Estimated by a model fitted to DFT

compound, functional, remark, W_sep [J/m2]
Ce(111) on B-ended MgB2(10−14) (aluminium diboride structure), ML-r2SCAN+rVV10, "this method has passed no lab check, and failed one on pairs that react", 2.7
Cd(0001) in contact with Y2Si2O7(111), ML-r2SCAN+rVV10, this method failed a lab check: a work of adhesion's change between two substrates, 0.55
Fm-3m HfC(100) on Fm-3m Rb2TeCl6(100), ML-r2SCAN+rVV10, this method failed a lab check: work of separation, 0.3
Mg(0001) in contact with Al-terminated AlB2(0001), ML-r2SCAN+rVV10, "this method has passed no lab check, and failed one on pairs that react", 1.45
Pm-3m PaIr3(100) on I4/mmm Pa(101), ML-r2SCAN+rVV10, -, 6.16
W5Si3-type V5Si3(110)/orthorhombic InOF(011), ML-r2SCAN+rVV10, this method failed a lab check: work of separation, 2.57
cubic Mo3Ge(100)/cubic RbF(100), ML-r2SCAN+rVV10, this method failed a lab check: work of separation, 0.76
cubic CdTe(111)B/hexagonal MoS2(0001), ML-r2SCAN+rVV10, -, 0.26
trigonal BeF2(10-10)/monoclinic ZrS3(001), ML-r2SCAN+rVV10, -, 0.22
cubic RuAl(110)/rhombohedral Bi2Se3(0001), ML-r2SCAN+rVV10, this method failed a lab check: work of separation, 1.22
rutile-type IrO2(101)/β-BeO2H2(011), ML-r2SCAN+rVV10, this method failed a lab check: work of separation, 1.38
Cmcm LaRh(010) on Pm-3m Ni3Si(110), ML-r2SCAN+rVV10, -, 2.98